ML estimates for real and hypothetical materials (not simulated directly).

Within ML-r²SCAN+U, Na3SrCo2(PO4)3 (Cmcm) (remark: without LO-TO splitting) is found to have a highest Γ-point phonon frequency of 1163 1/cm.

Within ML-r2SCAN, InMnMoC (Pm, No. 6) is found to have a room-temperature resistivity of 43 micro-ohm cm.

Within ML-r2SCAN, SnRh6Mn5 (Immm, No. 71) is found to have a formation energy per atom of -0.5 eV per atom.

C20H20N2O6 (C2/m, No. 12) was studied in ML-r²SCAN+rVV10, where its hole mass equals 7 mₑ.

Within ML-r²SCAN+rVV10, Cr(110) on Ga-ended Ti2GaC(0001) (211 MAX structure) (remark: this method failed a lab check) is found to have a W_sep of 3.6 J m⁻².

Within ML-r²SCAN with HSE06 band edges, the Hf5Pt3/GaN(0001) metal-semiconductor junction (remark: this method failed a lab check) is found to have a Schottky barrier Φ_n of 0.6 eV.

Within ML-r²SCAN, averaged at 300 K, over all directions, PdAl2O5 (Pnnm, No. 58) is found to have a ⟨m_h*⟩ of 2.4 mₑ.

La2O2Se(101) surface (I4/mmm, No. 139) (from the bulk band edges) was studied in ML-HSE06, where its VBM depth below vacuum equals 3.9 eV.